Output of a DFT surrogate for real and hypothetical materials (not calculations)

With ML-r2SCAN+rVV10, we obtain for ZnGa$_2$S$_4$(100) with a Mg(10$\bar{1}$0) overlayer (remark: this method failed a lab check) a separation work of 1.20 J m-2.

With ML-r2SCAN+rVV10, we obtain for Fm-3m BaF2(111) on I41/amd HfSiO4(110) (remark: this method failed a lab check) a separation work of 1.04 J m-2.

Calculations on Mg$_3$Sb$_2$(0001) with a MgB$_2$(10$\bar{1}$0) overlayer, coincidence cell 2 with ML-r2SCAN+rVV10 (remark: this method failed a lab check) yield a separation work of 1.83 J m-2.

Calculations on YAg(100) with a NdGa$_2$(0001) overlayer with ML-r2SCAN+rVV10 (remark: this method failed a lab check) yield a separation work of 2.99 J m-2.

With ML-r2SCAN+rVV10, we obtain for Al$_4$CO$_4$(110) with a Ru(0001) overlayer (remark: this method failed a lab check) a separation work of 1.38 J m-2.

Calculations on Ag$_2$SiS$_3$(001) with a Sr$_3$GeO(010) overlayer with ML-r2SCAN+rVV10 (remark: this method failed a lab check) yield a separation work of 1.29 J m-2.

With ML-r2SCAN+rVV10, we obtain for RbPrSe$_2$(10$\bar{1}$1) with a Sn(100) overlayer (remark: this method failed a lab check) a separation work of 0.43 J m-2.

Calculations on Cu$_2$SiS$_3$(010) with a Li(110) overlayer with ML-r2SCAN+rVV10 (remark: this method failed a lab check) yield a separation work of 1.85 J m-2.

Calculations on hexagonal BN(0001) with a SnO$_2$(100) overlayer with ML-r2SCAN+rVV10 (remark: this method failed a lab check) yield a separation work of 0.27 J m-2.

With ML-r2SCAN+rVV10, we obtain for cubic GeTe(100) with a BaO$_2$(001) overlayer (remark: this method failed a lab check) a separation work of 0.41 J m-2.

Calculations on P63/mmc Ta3AlC2(0001) on P42/nmc ZrO2(100), fit 2 with ML-r2SCAN+rVV10 (remark: this method failed a lab check) yield a separation work of 2.09 J m-2.

With ML-r2SCAN+rVV10, we obtain for I4/mcm Nb5Si3(100) on P4132 Nb3Al2C(100) (remark: this method failed a lab check) a separation work of 4.54 J m-2.

With ML-r2SCAN+rVV10, we obtain for Ca$_2$GeO$_4$(100) with a Mg(0001) overlayer (remark: this method failed a lab check) a separation work of 0.63 J m-2.

Calculations on Ti$_5$Si$_4$(001) with a NbSe$_2$(0001) overlayer with ML-r2SCAN+rVV10 (remark: this method failed a lab check) yield a separation work of 2.02 J m-2.

With ML-r2SCAN+rVV10, we obtain for LaRu$_2$(111) with an AgCu$_2$PS$_4$(110) overlayer (remark: this method failed a lab check) a separation work of 2.30 J m-2.

With ML-r2SCAN+rVV10, we obtain for LaMg$_3$(111) with a Pd$_4$Se(001) overlayer (remark: this method failed a lab check) a separation work of 4.17 J m-2.

With ML-r2SCAN+rVV10, we obtain for Ag$_2$BaGeS$_4$(110) with a PbSe(100) overlayer (remark: this method failed a lab check) a separation work of 0.56 J m-2.

Calculations on SrZrN$_2$(10$\bar{1}$4) with a Na$_3$PaF$_8$(112) overlayer with ML-r2SCAN+rVV10 (remark: this method failed a lab check) yield a separation work of 0.73 J m-2.

With ML-r2SCAN+rVV10, we obtain for Ba$_3$SiO$_5$(001) with a KNO$_3$(11$\bar{2}$0) overlayer (remark: this method failed a lab check) a separation work of 0.66 J m-2.

Calculations on GdScO$_3$(100) with a Cu(110) overlayer with ML-r2SCAN+rVV10 (remark: this method failed a lab check) yield a separation work of 1.46 J m-2.

Calculations on GaAs(110) with a LaZn(110) overlayer with ML-r2SCAN+rVV10 (remark: this method failed a lab check) yield a separation work of 1.95 J m-2.

With ML-r2SCAN+rVV10, we obtain for CdZnTe$_2$(100) [zincblende (110)] with a NaErS$_2$(10$\bar{1}$4) overlayer (remark: this method failed a lab check) a separation work of 0.35 J m-2.

With ML-r2SCAN+rVV10, we obtain for Pm-3m RbCaF3(110) on F-43m AlP(110) (remark: this method failed a lab check) a separation work of 1.35 J m-2.

Calculations on hexagonal BN(0001) with a NdMg$_2$(111) overlayer with ML-r2SCAN+rVV10 (remark: this method failed a lab check) yield a separation work of 0.34 J m-2.

Calculations on CsO(011) with a GaF$_3$(10$\bar{1}$4) overlayer with ML-r2SCAN+rVV10 (remark: this method failed a lab check) yield a separation work of 0.50 J m-2.

With ML-r2SCAN+rVV10, we obtain for MgAu(110) with a MoSe$_2$(0001) overlayer, coincidence cell 4 (remark: this method failed a lab check) a separation work of 0.59 J m-2.

Calculations on LaYO$_3$(100) with a TaB$_2$(0001) overlayer with ML-r2SCAN+rVV10 (remark: this method failed a lab check) yield a separation work of 2.19 J m-2.

Calculations on ScPO$_4$(110) with a PtSi(100) overlayer with ML-r2SCAN+rVV10 (remark: this method failed a lab check) yield a separation work of 0.69 J m-2.

With ML-r2SCAN+rVV10, we obtain for Im-3m Nb(110) on R-3m RbHoO2(10-14) (remark: this method failed a lab check) a separation work of 1.11 J m-2.

Calculations on cubic CdSe(110) with a RbF(100) overlayer with ML-r2SCAN+rVV10 (remark: this method failed a lab check) yield a separation work of 0.29 J m-2.

With ML-r2SCAN+rVV10, we obtain for triclinic HfZrO$_4$(101) [baddeleyite (-101)] with a Li$_2$S(111) overlayer (remark: this method failed a lab check) a separation work of 1.06 J m-2.

Calculations on Rb$_2$P$_3$(111) with a MnPd(110) overlayer with ML-r2SCAN+rVV10 (remark: this method failed a lab check) yield a separation work of 1.09 J m-2.